Sr$_{2}$PmTaO$_{6}$ (C2/m)
functional: ML-r²SCAN
enthalpy of formation: -3.41 eV per atom

Te$_{4}$Pd$_{5}$Ru$_{2}$Pt (P6$_{3}$/mmc)
functional: ML-r²SCAN
enthalpy of formation: -0.13 eV per atom

Ti10C9 (R-3m)
functional: ML-r²SCAN
enthalpy of formation: -0.94 eV per atom

rhombohedral UNa₆S₆ (R3̄)
functional: ML-r²SCAN+rVV10
enthalpy of formation: -1.42 eV per atom